{"formula": "hexagonal Fe12O19Ra", "sg": "No. 194", "xc": "ML-r2SCAN+U", "in-plane electron effective mass m*ab [m0]": 2.9}